ML-DFT (r2SCAN) gives monoclinic CsSr$_{3}$InPd$_{3}$O$_{11}$ (space group P2$_{1}$/c, no. 14) a static dielectric constant κ of 16.
ML-hybrid DFT (HSE06) gives triclinic SrLuNb$_{2}$O$_{3}$N$_{3}$ (space group P1, no. 1) a static dielectric constant κ of 41.
ML-r2SCAN+U and HSE06 predicts that trigonal Mn$_{3}$MoS$_{2}$Cl$_{4}$F$_{3}$ (space group P3m1, no. 156) has a static dielectric constant κ of 8.
ML-r2SCAN+U and HSE06 gives Cs4CaNi3F12 (space group R-3m) a static dielectric constant κ of 6.4.
ML-r2SCAN+rVV10 predicts that monoclinic TlSSiAs (space group P2, no. 3) has a static dielectric constant κ of 19.
ML-DFT (r2SCAN) gives rhombohedral Bi$_{2}$S$_{3}$ (bismuth sulfide) (space group R$\bar{3}$, no. 148) a static dielectric constant κ of 46.
ML-PBEsol+U gives rhombohedral Sr$_{3}$MgIrO$_{6}$ (strontium magnesium iridium oxide) (space group R$\bar{3}$c, no. 167) a static dielectric constant κ of 15.
ML-r2SCANh gives monoclinic Ac$_{2}$Be$_{2}$O$_{5}$ (actinium beryllium oxide) (space group C2/c, no. 15) a static dielectric constant κ of 31.
ML-r2SCAN and r2SCAN+rVV10 gives monoclinic Sn$_{6}$H$_{6}$Ag$_{2}$O$_{6}$ (space group C2/m, no. 12) a static dielectric constant κ of 12.
ML-DFT (r2SCAN) gives Ca2V4InSbO16 (space group P-1) a static dielectric constant κ of 12.
ML-r2SCAN and r2SCAN+rVV10 gives monoclinic MgCN$_{3}$H$_{6}$I$_{3}$ (space group Cc, no. 9) a static dielectric constant κ of 5.3.
ML-r2SCAN+U and HSE06 predicts that orthorhombic Ga$_{2}$GeWO$_{8}$ (space group Pnnm, no. 58) has a static dielectric constant κ of 26.
ML-DFT (r2SCAN) predicts that trigonal Na$_{2}$SrSiO$_{4}$ (space group P3$_{1}$21, no. 152) has a static dielectric constant κ of 8.
ML-r2SCAN, with HSE06's ε∞ predicts that tetragonal Sr$_{2}$MnAsO$_{6}$ (space group I4/m, no. 87) has a static dielectric constant κ of 19.
ML-r2SCAN and r2SCAN+rVV10 gives monoclinic Si$_{3}$N$_{2}$P (space group P2$_{1}$, no. 4) a static dielectric constant κ of 9.
ML-r2SCAN and r2SCAN+rVV10 gives tetragonal Na$_{5}$Te$_{3}$ (sodium telluride) (space group I4/m, no. 87) a static dielectric constant κ of 9.
ML-r2SCAN and r2SCAN+rVV10 predicts that trigonal HfV$_{6}$Te$_{8}$ (hafnium vanadium telluride) (space group P$\bar{3}$m1, no. 164) has a static dielectric constant κ of 17.
ML-r2SCAN+U and HSE06 predicts that Ni2O10P2ScSm (space group P21/m) has a static dielectric constant κ of 11.
ML-r2SCAN+U and HSE06 predicts that Co2HfTeO8 (space group Cmmm) has a static dielectric constant κ of 16.
ML-hybrid DFT (HSE06) gives tetragonal BaDy$_{2}$Se$_{4}$ (barium dysprosium selenide) (space group I4$_{1}$/amd, no. 141) a static dielectric constant κ of 14.
ML-r2SCAN+U and HSE06 predicts that triclinic MnIn$_{2}$Fe$_{3}$F$_{18}$ (manganese indium iron fluoride) (space group P$\bar{1}$, no. 2) has a static dielectric constant κ of 7.
ML-DFT (r2SCAN) gives monoclinic Cd$_{2}$Si$_{2}$SbP$_{3}$ (space group C2, no. 5) a static dielectric constant κ of 13.
ML-r2SCAN and HSE06 gives orthorhombic Na$_{2}$Hf$_{3}$Re$_{2}$Ag$_{6}$O$_{17}$ (space group Immm, no. 71) a static dielectric constant κ of 28.
ML-r2SCAN and r2SCAN+rVV10 gives triclinic C$_{16}$H$_{13}$ClO$_{2}$S (space group P$\bar{1}$, no. 2) a static dielectric constant κ of 3.8.